ML estimates for materials that may not exist

- In0.75Ga0.25As0.625Sb0.375/InAs heterostructure grown on InAs(001): ML-HSE06 + spin-orbit coupling (remark: this method failed a lab check) conduction band offset (InAs relative to In0.75Ga0.25As0.625Sb0.375) -0.20 eV
- Fm-3m Co(110) on I41/a BaMoO4(001): ML-r2SCAN+rVV10 with HSE06 band edges (remark: this method failed a lab check) electron Schottky barrier 0.98 eV
- RuO2(110)/single-layer WSi2N4: ML-r2SCAN+rVV10 with HSE06 band edges (remark: this method failed a lab check) electron Schottky barrier 2.06 eV
- Na2Sr3P4 (P21/c, No. 14): ML-hybrid DFT (HSE06) ε_inf 6.86
- SrLa4In5(102) slab (P4/mmm, No. 123): ML-DFT (r2SCAN) vacuum work function 3.17 eV
- Fr10K2Cd2ClF15 (C2/c, No. 15): ML-DFT (r2SCAN) hole effective mass 7.2 m₀
- β-AlxIn1−xGaO3 (x = 0.75)/β-AlGaO3 heterostructure grown on β-Al0.5In0.5GaO3(001): an ML model of a dielectric-dependent hybrid + spin-orbit coupling (remark: this method failed a lab check) valence band offset (β-Al0.75In0.25GaO3 relative to β-AlGaO3) 0.07 eV
- Li4Fe3AlO8 (R-3m): ML-hybrid DFT (HSE06) E_f -2.12 eV/atom